# Values estimated by a neural network for possibly hypothetical materials

We ran ML-r2SCAN meta-GGA on Zr3Zn [Pm-3n, no. 223] and found that its universal anisotropy index is 0.280. When Ag4Al3CrO8 [Pmma, no. 51] is calculated with ML-r2SCAN+U, the lead of parallel spins over the best other order is -4 meV per magnetic atom. When La2Ag2O2SeS [P4mm, no. 99] is calculated with ML-r2SCAN meta-GGA, the strongest infrared line is 278 cm-1. We ran ML-r2SCAN meta-GGA on Pd7MgBi13 [R3, no. 146] and found that its states at Fermi level is 0.417 per eV per atom. We ran ML-r2SCAN+rVV10 on InGeAs [Imm2, no. 44] and found that its elastic constant (C12) is 28 GPa. When In3TePt8S10 [Cmc21, no. 36] is calculated with ML-r2SCAN+rVV10, the cohesive energy is 4.63 eV/atom. We ran ML-r2SCAN meta-GGA on Ca12SiC23 [Pm, no. 6] and found that its vibrational free energy (298 K) is 63 meV/atom. We ran ML-r2SCAN meta-GGA on VPd2Au [I4/mmm] and found that its reflectance (550 nm) is 59.6 %. When Mg2Ta3NbO12 [I-42m, no. 121] is calculated with ML-r2SCAN + SOC, the conduction spin splitting is 1.2 meV. When Ba2AgBiO6 [P21/c, no. 14] (T = 300 K) is calculated with ML-r2SCAN meta-GGA, the lattice thermal conductivity is 2.46 W/(m K). When Gd3ZnSiS7 [P63, no. 173] (T = 300 K) is calculated with ML-r2SCAN meta-GGA, the frequency below which heat is carried (50%) is 34.6 cm-1. When GaRu2Co [Pmmn, no. 59] is calculated with ML-r2SCAN meta-GGA, the reflectance (550 nm) is 65.2 %. When F-43m YPtSb(110) on P4mm BaTiO3(110), fit 2 is calculated with ML-r2SCAN+rVV10, the shortest distance across is 2.10 Å. We ran ML-r2SCAN meta-GGA on CaNi2P2 [Fddd, no. 70] and found that its width of hyperbolic range is 0.000 eV. When a neutral v_N center in V3Zn2N [P4132, no. 213] (N-rich) is calculated with ML-r2SCAN meta-GGA, the change of net moment is 0.00 μB. When La21Fe16Ge2Sb7W12 [P4/mmm, no. 123] is calculated with ML-r2SCAN meta-GGA, the largest spin moment within a sphere is 2.39 μB.